Estimates, from a fitted model

Columns: ML-estimated fundamental band gap [eV]; ML-estimated thermal conductivity κ [W/mK]
Co$_2$Sn$_3$S$_3$, 0.46 4.8
CuGa$_{0.4}$Al$_{0.6}$Br$_4$, 3.66 0.68
Cd0.2Ga0.8Sb0.9Te0.1, 0.66 4.6
H9RhCl2O7, 3.08 1.9
KAg$_2$PSe$_4$, 2.15 0.44
Tl$_{0.96}$Na$_{0.04}$DySe$_2$, 1.48 0.9
Mg$_3$Sb$_{0.9}$Bi$_{1.1}$, 0.15 1.3
La$_3$InGe$_{0.5}$Se$_{3.5}$S$_{3.5}$, 2.13 0.78
AgGaSeTe (I$\bar{4}$2d), 1.44 0.9
Na$_2$P$_2$O$_7$, 6.79 2.2
CaCeCrO$_4$, 2.36 3.2
CsPbI$_{0.68}$Cl$_{2.32}$, 2.49 0.31
Bi$_{0.46}$Sb$_{1.54}$Se$_{2.8}$S$_{0.2}$ (Pnma), 1.02 0.60
Ga$_{0.84}$Sb$_{1.16}$Se$_{0.15}$, 0.61 3.4
Cs$_4$SnSe$_3$ (P4/ncc), 2.45 0.49
GdCo$_3$B$_4$O$_{12}$ (R32), 3.03 4.9
Mg$_{0.89}$Be$_{0.11}$H$_2$O$_2$, 6.53 9
NaAsS$_{1.42}$Te$_{0.58}$, 1.62 0.8
Ta$_2$BiTlS$_6$, 0.69 0.9
Mg2LiAlSe4, 4.00 3.0
KRb2AsO4, 5.00 1.2
CsMg$_4$Ga$_{2.5}$Al$_{2.5}$Se$_{12}$, 3.00 1.1
Rb$_2$NaScI$_6$, 2.83 0.54
Ga$_{1.65}$Li$_{0.38}$S$_{2.62}$, 3.55 2.9